Neural-network predictions for known or invented materials (not first-principles results)

HfOs–AlGaN2 (000-1) interface | ML-r2SCAN with HSE06 band edges (remark: this method failed a lab check) | n-SBH 1.90 eV